potassium magnesium fluoride [No. 194]; ML-r²SCAN; hole mass 6.0 m_e
Au3Cu10Si4Sn6Zn2 [No. 2]; ML-r²SCAN; formation energy 0.01 eV per atom
BeSe4Zn3 [No. 121]; ML-r²SCAN; predicted band gap 2.49 eV
AlIrLa2O6 [No. 14]; ML-r²SCAN; shear modulus 74 GPa
ordered Ba0.5Ca0.5Pt2 [No. 216]; ML-r²SCAN; bulk modulus 130 GPa
La(111) in contact with FeB-type ZrSi(210); ML-r2SCAN+rVV10 (remark: this method failed a lab check); work of separation 2.40 J/m²
Sc3O2N [Immm]; ML-r²SCAN; formation energy -2.91 eV per atom
Ca3PN(110) [Pm-3m]/CsPbCl3(110) [Pm-3m] heterojunction; ML-r2SCAN+rVV10 with HSE06 band edges; valence offset (film less substrate) 1.41 eV
GaSb(110)–YZn interface; ML-r2SCAN with HSE06 band edges (remark: this method failed a lab check); electron barrier 0.24 eV
GaSb/Zn0.4375Cd0.5625Se on GaSb(001); ML-HSE06+SOC (remark: this method failed a lab check); hole barrier from the first layer into the second 1.33 eV
Al(100) [Fm-3m] on a CdCl2(0001) [R-3m] substrate; ML-r2SCAN+rVV10 with HSE06 band edges (remark: this method failed a lab check); electron barrier 0.46 eV
Ca2O6PtY(10-2) surface [No. 14]; ML-r²SCAN; work function 4.58 eV
Ca(BrO3)2·H2O [No. 14]; ML-r²SCAN; bulk modulus 31.7 GPa
Hf2Ir [Fd-3m], (111) surface; ML-r²SCAN; surface energy 2.07 J/m²
P63/mmc Tm(10-11) on P-4m2 InGaP2(100) [zincblende (110)]; ML-r2SCAN+rVV10 (remark: this method failed a lab check); work of separation 2.70 J/m²
zinc oxide [No. 57], V_Zn migration, ion charge: 2, path: the easiest; ML-HSE06 on a learned potential's paths; migration barrier 0.53 eV
CuCd2BS4 [I-4], (102) surface, from the bulk band edges; ML-HSE06; ionization potential 6.09 eV
amorphous In69Al18Ba13 oxide; ML-r2SCAN+rVV10 (remark: a learned potential made the glass); Young's modulus 92 GPa
Pd2S [Pnnm], (110) surface; ML-RPBE; adsorption energy of S by RPBE -0.24 eV
largely disordered Al3Y/HfO2 gate stack; ML-r²SCAN (remark: a learned potential made the glass; this method failed a lab check); effective work function 3.45 eV
Na12Np2O14Pt [No. 12]; ML-r²SCAN; formation energy -2.11 eV per atom
AgBa6Li2N12Re3 [No. 11]; ML-r²SCAN; formation energy -0.88 eV per atom
amorphous La73Y22Ge5 oxide; an ML model of a learned potential; density 5.56 g/cm³
Al4LaNaSi4 [No. 38]; ML-r²SCAN; shear modulus 34.4 GPa
CdTe/Hg0.5625Mg0.4375Te on InAs(001); ML-HSE06+SOC (remark: this method failed a lab check); hole barrier from the first layer into the second -0.01 eV
AlP0.375Sb0.625/GaSb on GaSb(001); ML-HSE06+SOC (remark: this method failed a lab check); electron barrier from the first layer into the second 0.05 eV
CoPt7 [No. 225], V_Pt migration, path: the easiest; ML-r2SCAN on a learned potential's paths; migration barrier 1.33 eV
amorphous Mo63Ti32B5; ML-r²SCAN (remark: a learned potential made the glass); density 8.01 g/cm³
glassy Si–Y–Ta–O–N (18.5 at.% Si, 12.1 at.% Y, 7.2 at.% Ta, 41.1 at.% O and 21.2 at.% N); an ML model of a learned potential; density 4.82 g/cm³
Pnma LaGaO3(001) on Fd-3m Ge(110), fit 2; ML-r2SCAN+rVV10 with HSE06 band edges; valence offset (film less substrate) -4.17 eV
O4Y2Zn [No. 74], V_Zn migration, ion charge: 2, path: the easiest; ML-HSE06 on a learned potential's paths; migration barrier 0.98 eV
monolayer TiS3 on Pt(110); ML-r2SCAN+rVV10 with HSE06 band edges (remark: this method failed a lab check); electron barrier 0.23 eV